Approximate values from a learned model for materials that may not exist:

Al7BN8 [Immm], Va_Al migration, ion charge: 3, path: the easiest / ML-HSE06 on a learned potential's paths / migration energy ΔEm: 1.91 eV
Ta2O [P-31m], Va_O migration, path: the easiest / ML-r2SCAN on a learned potential's paths / migration energy ΔEm: 2.29 eV
Sb4Nb3 [R-3m], Va_Sb migration, path: the easiest / ML-r2SCAN+rVV10 on a learned potential's paths / migration energy ΔEm: 0.86 eV
ordered Ge0.5Si0.5 [P21], Va_Ge migration, path: the easiest / ML-r2SCAN on a learned potential's paths / migration energy ΔEm: 0.58 eV
AgTlSe2 [I-42d], Va_Ag migration, ion charge: 1, path: the easiest / ML-HSE06 on a learned potential's paths / migration energy ΔEm: 0.58 eV
Ga6Zr4O17 [P2/c], Ga migration by the vacancy mechanism, charge: 3, path: the easiest / ML-HSE06 on a learned potential's paths / migration energy ΔEm: 1.50 eV
Cs7Au5H2 [Immm], Cs diffusing interstitially, path: the easiest / ML-r2SCAN on a learned potential's paths / migration energy ΔEm: 0.24 eV
gamma′-Ni3Ga, Ni diffusing interstitially, path: the easiest / ML-r2SCAN on a learned potential's paths / migration energy ΔEm: 0.21 eV
orthorhombic GdCoO3, Va_O migration, path: the easiest / ML-r2SCAN+U on a learned potential's paths / migration energy ΔEm: 0.92 eV
CaSc2O4 [P21/m], O migration by the vacancy mechanism, charge: -2, path: the easiest / ML-HSE06 on a learned potential's paths / migration energy ΔEm: 0.84 eV
SrAgCuSiTe4 [P31], Va_Si migration, ion charge: 1, path: the easiest / ML-HSE06 on a learned potential's paths / migration energy ΔEm: 1.09 eV
AsKO3 [P1], Va_As migration, ion charge: 3, path: the easiest / ML-r2SCAN on a learned potential's paths / migration energy ΔEm: 1.13 eV
Bi7As9O24 [P1], Va_O migration, ion charge: -2, path: the easiest / ML-r2SCAN on a learned potential's paths / migration energy ΔEm: 0.62 eV
YAu4B4 [P42/nmc], Va_B migration, path: the easiest / ML-r2SCAN on a learned potential's paths / migration energy ΔEm: 1.38 eV
Ba2Lu2VO7 [Cmcm], Ba migration by the vacancy mechanism, charge: 2, path: the easiest / ML-HSE06 on a learned potential's paths / migration energy ΔEm: 1.94 eV
YTe [P63/mmc], Y diffusing interstitially, path: the easiest / ML-r2SCAN on a learned potential's paths / migration energy ΔEm: 0.98 eV